Machine-learning estimates, not calculations

According to ML-predicted r2SCAN+rVV10, orthorhombic Pb3O4 (100) grown on orthorhombic Sr3GeO (001) has a work of separation of 1.7 J/m².

According to ML-predicted r2SCAN+rVV10, P4/nmm LaOBr(001) on Fm-3m PbTe(100) has a work of separation of 0.2 J/m².